Formula; Method; Remark; Work of separation [J/m²]
Pr(0001)/Sc2Si2O7(110); ML-r2SCAN+rVV10; this method failed a lab check; 1.28